Rough figures, taken from calculations and perturbed at random

approximate HSE06 predicts that interstitial N next to interstitial N in monoclinic HfO2 has a E(-1/-2) − E_VBM of 3.05 eV.

approximate HSE06 predicts that Ge substituting for Al as a nearest neighbour of the Ca_Al substitutional defect in α-Al2O3 has an energy gain upon Ca_Al(-1) + Ge_Al(-1) → Ca_Al–Ge_Al(-2) of -0.42 eV.